{"formula": "NbCr2 in contact with ZnS(110)", "xc": "ML-r²SCAN with HSE06 band edges", "remark": "this method failed a lab check", "electron barrier [eV]": 1.06}
{"formula": "NbIr3 in contact with AlP(110)", "xc": "ML-r²SCAN with HSE06 band edges", "remark": "this method failed a lab check", "electron barrier [eV]": 0.69}
{"formula": "CuGa2 on c-BN(110)", "xc": "ML-r²SCAN with HSE06 band edges", "remark": "this method failed a lab check", "electron barrier [eV]": 2.40}
{"formula": "Ni3Ge in contact with O-terminated diamond(001)", "xc": "ML-r²SCAN with HSE06 band edges", "remark": "this method failed a lab check", "electron barrier [eV]": 3.16}